Neither calculated nor measured, every value below is a machine-learned model's estimate of what the named method would find. Some random noise has been added.

If ML-predicted r2SCAN is used for Ag(111) deposited over a sheet density of 2.3e14 Si atoms per cm² on delafossite-type PdCoO2(01-12) (remark: not checked against measurements), the resulting interfacial work of separation (both surfaces relaxed, impurity retained by the one that binds it more strongly) is about 1.2 J/m2.
[ML-predicted r2SCAN+rVV10] The relaxed film-substrate work of separation for the interface between Sn(100) and V-ended cubic perovskite-type SrVO3(001) containing 2.7 Mg atoms per square nanometre (remark: this method has passed no lab check, and failed one on pairs that react) is 0.89 J/m2.
Density functional theory with ML-predicted r2SCAN puts the relaxed separation energy per unit area for a layer of TiAl(101) on a substrate of HfO2(210) (polar orthorhombic hafnia structure) with 1.2e15 atoms/cm² of N sandwiched between them (remark: not checked against measurements) at 0.9 J/m2.
The ML-predicted r2SCAN+rVV10 result for the film-substrate work of separation (including relaxation, with the impurity remaining on the surface where it is more stable) of the Ag(001)/Ta-ended CuAl2-type Ta2B(001) interface after the addition of S at an areal density of 9.0 nm^-2 (remark: this method has passed no lab check, and failed one on pairs that react) is about 1.0 J/m².
For reference, the ML-predicted r2SCAN+rVV10 relaxed film-substrate work of separation for the Pd(111)-on-olivine-type BeAl2O4(100) interface carrying S impurities at 9.7e14 cm⁻² (remark: this method failed a lab check: a work of adhesion's change between two substrates) is about 0.85 J/m².
In this work, the relaxed work of adhesion for CuAu(101)/WO3(001) (monoclinic tungsten trioxide structure) with B at a dose of 3.7e14 cm^-2 between film and substrate (remark: not checked against measurements) at the ML-predicted r2SCAN level is 0.65 J/m2.
